Learned estimates of DFT results for real and hypothetical materials (not calculations).

With ML-r²SCAN, we obtain for intermetallic HfCoRu (Imma) a maximum integrated spin magnetization within an atomic sphere of 1.7 μB. Calculations on a vacancy on the Fe sublattice (V_{Fe}) in FeHSe2 (Pca21) (in the growth that favours it most) with ML-r2SCAN with HSE06 band edges (remark: further charges may be stable) yield a defect formation energy at the valence band maximum (q = 0) of 1.1 eV. Calculations on intermetallic LaV6Sn6 (P6/mmm) with ML-r²SCAN yield a spin-orbit-corrected formation energy per atom of -0.2 eV/atom. Calculations on a PdBi2/Si(001) stack, with segregated As with ML-r2SCAN with HSE06 band edges (remark: this method failed a lab check) yield a p-type Schottky barrier height of 0.6 eV. With ML-r²SCAN, we obtain for intermetallic ThFeGa (C2/m) an energy of cohesion of 4.8 eV/atom. Calculations on Fr6CsKAg4Sn4 (P1) with ML-r2SCAN shifted to the HSE06 gap with spin–orbit coupling yield a n∞ of 3.1. Calculations on AuCuZnGeSe4 (I-4) with ML-r2SCAN+rVV10 yield a vibrational Helmholtz free energy at 298 K of -44 meV atom⁻¹. With ML-r²SCAN, we obtain for intermetallic CaZn2Au4Al (R-3m) an imaginary part of the dielectric constant due to interband transitions at 0.75 eV of 50.